Surrogate-model predictions

According to ML-estimated r2SCAN+rVV10, a Pnma MoGe2(001)/Pmc21 AlGaN2(100) [wurtzite (11-20)] stack (remark: this method failed a lab check: work of separation) has a work of separation of 1.83 J/m².
At the ML-estimated r2SCAN+rVV10 level, I41/amd HfSiO4(110) on Fm-3m KCl(100) shows a work of separation of 0.29 J/m².
At the ML-estimated r2SCAN+rVV10 level, a Pnma TiSi(001)/Pnma ThS2(001) stack (remark: this method failed a lab check: work of separation) shows a work of separation of 1.31 J/m².
According to ML-estimated r2SCAN+rVV10, a R-3c TeO3(01-12)/Pnma SrCO3(101) stack has a work of separation of 1.23 J/m².
At the ML-estimated r2SCAN+rVV10 level, a Pnnm CrB4(100)/Cmc21 Bi2GeO5(110) stack (remark: this method failed a lab check: work of separation) shows a work of separation of 3.2 J/m².
According to ML-estimated r2SCAN+rVV10, a Pm-3m Ti3AlN(110)/Pa-3 PtAs2(100) stack (remark: this method failed a lab check: work of separation) has a work of separation of 3.46 J/m².
At the ML-estimated r2SCAN+rVV10 level, a Fd-3m LuRh2(100)/Fd-3m Bi2Ir2O7(100) stack shows a work of separation of 4.54 J/m².
According to ML-estimated r2SCAN+rVV10, a Fd-3m TiW(111) [bcc (111)]/P-31m Ta2N(0001) stack has a work of separation of 5.14 J/m².
At the ML-estimated r2SCAN+rVV10 level, Pm-3m YZn(110) on P63/mmc Cd(0001) shows a work of separation of 1.76 J/m².
At the ML-estimated r2SCAN+rVV10 level, a R-3m B(10-11)/P42/nmc ZrO2(001) stack shows a work of separation of 2.71 J/m².
At the ML-estimated r2SCAN+rVV10 level, Hf(0001) on VN(110) (rock salt structure) (remark: this method has passed no lab check, and failed one on pairs that react) shows a work of separation of 4.9 J/m².
At the ML-estimated r2SCAN+rVV10 level, a Pnma TiB(101)/P63/mmc Zr(0001) stack shows a work of separation of 4.66 J/m².
At the ML-estimated r2SCAN+rVV10 level, a P63/mmc Zr3Al3C5(0001)/Fm-3m Pb(110) stack shows a work of separation of 1.5 J/m².
At the ML-estimated r2SCAN+rVV10 level, a Pnnm Zr2Se(100)/Cmcm ScSi(010) stack shows a work of separation of 1.64 J/m².
At the ML-estimated r2SCAN+rVV10 level, a Fm-3m ScSe(100)/Fm-3m HfC(100) stack shows a work of separation of 1.02 J/m².
According to ML-estimated r2SCAN+rVV10, a R-3 BiI3(01-12)/Fm-3m GeTe(111) stack has a work of separation of 0.45 J/m².
At the ML-estimated r2SCAN+rVV10 level, a Pbcn W2C(010)/C2/m TaAs2(20-1) stack shows a work of separation of 3.37 J/m².
According to ML-estimated r2SCAN+rVV10, a Fd-3m LuRh2(100)/Immm Na2PtO2(011) stack (remark: this method failed a lab check: work of separation) has a work of separation of 1.6 J/m².
At the ML-estimated r2SCAN+rVV10 level, a Pnma TiB(101)/Cmcm NiB(110) stack shows a work of separation of 6.1 J/m².
At the ML-estimated r2SCAN+rVV10 level, a Pm-3m BaZrO3(100)/F-43m CdSe(100) stack shows a work of separation of 1.01 J/m².
According to ML-estimated r2SCAN+rVV10, a Cmcm ZrSi(001)/P2/c InTaO4(010) stack (remark: this method failed a lab check: work of separation) has a work of separation of 1.85 J/m².
At the ML-estimated r2SCAN+rVV10 level, Fd-3m ScNi2(110) on P6/mmm NbAu2(10-10) shows a work of separation of 4.4 J/m².
At the ML-estimated r2SCAN+rVV10 level, a Fm-3m Pd(110)/I4/mcm BaTe2(101) stack (remark: this method failed a lab check: work of separation) shows a work of separation of 2.36 J/m².
At the ML-estimated r2SCAN+rVV10 level, V(110) in contact with KCl(110) (remark: this method failed a lab check: a work of adhesion's change between two substrates) shows a work of separation of 0.61 J/m².
According to ML-estimated r2SCAN+rVV10, a P-6m2 WC(10-11)/I-42d CuGaSe2(110) stack (remark: this method failed a lab check: work of separation) has a work of separation of 2.17 J/m².
At the ML-estimated r2SCAN+rVV10 level, a P63mc CdS(0001)B/Cmc21 Ag5SbS4(110) stack shows a work of separation of 0.65 J/m².
At the ML-estimated r2SCAN+rVV10 level, an I4/mmm ZrAl3(001)/F-43m CuI(100) stack (remark: this method failed a lab check: work of separation) shows a work of separation of 0.87 J/m².
At the ML-estimated r2SCAN+rVV10 level, a P6/mmm TaB2(0001)/Cmm2 V2MoO8(010) stack (remark: this method failed a lab check: work of separation) shows a work of separation of 4.1 J/m².
At the ML-estimated r2SCAN+rVV10 level, a P21/m TaSe3(001)/Imm2 Cu2GeTe3(121) stack shows a work of separation of 0.49 J/m².
According to ML-estimated r2SCAN+rVV10, a R-3m RbHoO2(0001)/Pm-3m SrZrO3(110) stack has a work of separation of 0.26 J/m².
At the ML-estimated r2SCAN+rVV10 level, a Pm-3m NdHg(111)/P3221 SiO2(10-10) stack (remark: this method failed a lab check: work of separation) shows a work of separation of 2.86 J/m².
According to ML-estimated r2SCAN+rVV10, a Pnma Co2Si(101)/R3m MoS2(0001) stack (remark: this method failed a lab check: work of separation) has a work of separation of 1.66 J/m².